Estimated by a model fitted to DFT

When Ti3AlN(110) (Pm-3m) covered by ZrTe2(0001) (P-3m1) is calculated with ML-estimated r2SCAN+rVV10, the separation work is 2.1 J/m2. When BaI2(100) (Pnma) covered by PdCu3(110) (Pm-3m) is calculated with ML-estimated r2SCAN+rVV10 (remark: this method failed a lab check: work of separation), the separation work is 0.81 J/m2. We ran ML-estimated r2SCAN+rVV10 on NbO(100) (Pm-3m) covered by LuPd(111) (Pm-3m) and found that its separation work is 3 J/m2. We ran ML-estimated r2SCAN+rVV10 on Pmmn RuB2(100) on F-43m CdTe(111)A (remark: this method failed a lab check: work of separation) and found that its separation work is 1.18 J/m2.